ML-r2SCAN gives Sr₃NaAsO₆ (No. 167) (at 300 K) a κ_lat without phonon-isotope scattering of 5.1 W/m·K.

ML-r2SCAN gives YSc3Al3CrSe12 (Pnma) (at 300 K) a κ_lat without phonon-isotope scattering of 1.46 W/m·K.

ML-r2SCAN+rVV10 predicts that V₂MnS₄ (No. 12) (at 300 K) has a κ_lat without phonon-isotope scattering of 6.7 W/m·K.

ML-r2SCAN predicts that C₅H₈N₂ (No. 215) (at 300 K) has a κ_lat without phonon-isotope scattering of 2.00 W/m·K.

ML-r2SCAN+U gives SrCa2FeC4S8O4 (P-1) (at 300 K) a κ_lat without phonon-isotope scattering of 0.85 W/m·K.

ML-r2SCAN+rVV10 gives Be₇MgCd₂Te₁₀ (No. 115) (temperature: 300) an isotropic average of the lattice thermal conductivity tensor at 300 K without isotopic disorder (phonon Boltzmann equation, r2SCAN meta-GGA) of 10.1 W/m·K.

ML-r2SCAN predicts that Be3As4Se (P-4m2) (temperature: 300) has an isotropic average of the lattice thermal conductivity tensor at 300 K without isotopic disorder (phonon Boltzmann equation, r2SCAN meta-GGA) of 74 W/m·K.

ML-r2SCAN gives Al₆Sr₄O₁₂Se (No. 217) (at 300 K) a κ_lat without phonon-isotope scattering of 1.70 W/m·K.

ML-r2SCAN gives BiAlSrSeO₇ (No. 6) (at 300 K) a κ_lat without phonon-isotope scattering of 4.1 W/m·K.

ML-r2SCAN predicts that YbRbO₂ (No. 166) has an isotropic average of the lattice thermal conductivity tensor at 300 K without isotopic disorder (phonon Boltzmann equation, r2SCAN meta-GGA) of 9.5 W/m·K.

ML-r2SCAN+rVV10 predicts that ordered Cs₅SiBiAs₁.₂P₀.₈ (No. 12) (temperature: 300) has an isotropic average of the lattice thermal conductivity tensor at 300 K without isotopic disorder (phonon Boltzmann equation, r2SCAN meta-GGA) of 0.257 W/m·K.

ML-r2SCAN+rVV10 gives In₃Tl₃P₂Se₆ (No. 2) (temperature: 300) an isotropic average of the lattice thermal conductivity tensor at 300 K without isotopic disorder (phonon Boltzmann equation, r2SCAN meta-GGA) of 0.313 W/m·K.